Properties predicted by machine learning for possibly hypothetical materials (not calculations)

| Formula | Symmetry | Method | Remark | Result |
|---|---|---|---|---|
| Cl6 Pb1 Pt3 Si3 Sn1 | #12 | ML-HSE06 hybrid DFT | - | estimated band gap Eg 1.32 eV |
| amorphous Sb16Ti15Te45Se24 | - | ML-r2SCAN+rVV10 | a learned potential made the glass | E-modulus 23.7 GPa |